BaCuSF (P4/nmm, No. 129), Cu vacancy defect, at the chemical potential limit most favorable to the defect by ML-r2SCAN with HSE06 band edges (remark: further charges may be stable) => E_form (E_F at midgap) -0.70 eV
AlCr₂VO₆ (R3, No. 146), O vacancy defect, at the chemical potential limit most favorable to the defect by ML-r2SCAN with HSE06 band edges (remark: further charges may be stable) => E_form (E_F at midgap) 2.03 eV
ordered W₀.₅Mo₀.₅Se₂ (Cmm2, No. 35), Nb dopant on a W site, at the chemical potential limit most favorable to the defect by ML-r2SCAN+rVV10 with HSE06 band edges (remark: further charges may be stable) => E_form (E_F at midgap) -0.42 eV
LiPbPO₄ (Pbam, No. 55), N dopant on an O site, at the chemical potential limit most favorable to the defect by ML-r2SCAN with HSE06 band edges (remark: further charges may be stable) => E_form (E_F at midgap) 2.07 eV
KTaS₃ (Pnma, No. 62), K vacancy defect, at the chemical potential limit most favorable to the defect by ML-r2SCAN with HSE06 band edges (remark: further charges may be stable) => E_form (E_F at midgap) 0.80 eV
La3Ga5O12 (Ia-3d), Cu on Ga's site by an ML model of the study of a defect (r2SCAN, against HSE06's band edges) (remark: further charges may be stable) => defect formation enthalpy at mid-gap E_F under the growth conditions most favourable to the defect 0.67 eV
SrWO₄ (P4/nbm, No. 125), N dopant on an O site, at the chemical potential limit most favorable to the defect by ML-r2SCAN with HSE06 band edges (remark: further charges may be stable) => E_form (E_F at midgap) 2.17 eV
SnGe7Te8 (R3m), Al on Ge's site, in the growth that favours it most by ML-r2SCAN+rVV10 with HSE06 band edges (remark: further charges may be stable) => E_form (E_F at midgap) 0.92 eV
Na₂InIrS₄ (R3m, No. 160), P dopant on a S site, at the chemical potential limit most favorable to the defect by ML-r2SCAN with HSE06 band edges (remark: further charges may be stable) => E_form (E_F at midgap) 1.16 eV
Ag2BiAsS4 (Imma), interstitial Cl by an ML model of the study of a defect (r2SCAN+rVV10, against HSE06's band edges) (remark: further charges may be stable) => defect formation enthalpy at mid-gap E_F under the growth conditions most favourable to the defect 1.57 eV
MgMoO₄ (C2/m, No. 12), interstitial Na by an ML model of the study of a defect (r2SCAN, against HSE06's band edges, with one trapped carrier's self-interaction removed) (remark: further charges may be stable) => defect formation enthalpy at mid-gap E_F under the growth conditions most favourable to the defect 0.04 eV
Mg₈ZnN₆ (P6₃/mcm, No. 193), Te dopant on a N site by an ML model of the study of a defect (r2SCAN, against HSE06's band edges, with one trapped carrier's self-interaction removed) (remark: further charges may be stable) => defect formation enthalpy at mid-gap E_F under the growth conditions most favourable to the defect 2.77 eV
CuAlO2 (R-3m), interstitial Mn by an ML model of the study of a defect (r2SCAN, against HSE06's band edges) (remark: further charges may be stable) => defect formation enthalpy at mid-gap E_F under the growth conditions most favourable to the defect 5.63 eV
MgS (R3m), Fe on Mg's site, in the growth that favours it most by ML-r2SCAN with HSE06 band edges (remark: further charges may be stable) => E_form (E_F at midgap) 0.42 eV
CaAl₄S₇ (Pmn2₁, No. 31), La dopant on a Ca site, at the chemical potential limit most favorable to the defect by ML-r2SCAN with HSE06 band edges (remark: further charges may be stable) => E_form (E_F at midgap) -0.17 eV
Li₄V₃NbO₁₂ (R3, No. 146), Nb vacancy defect, at the chemical potential limit most favorable to the defect by ML-r2SCAN with HSE06 band edges (remark: further charges may be stable) => E_form (E_F at midgap) 5.42 eV